Formula; Space group; Case; Functional; Ionization potential [eV]
LiScTe₂ (101̄10); No. 166; from the bulk band edges; ML-DFT-HSE06; 5.06
SiO2; P41212; (101) surface, from the bulk band edges; ML-DFT-r2SCAN; 9.04
F₆Fr₃Lu (310); No. 87; from the bulk band edges; ML-DFT-r2SCAN; 6.29
Ba₃Ca₂O₈Zn₃ (010); No. 29; from the bulk band edges; ML-DFT-HSE06; 4.37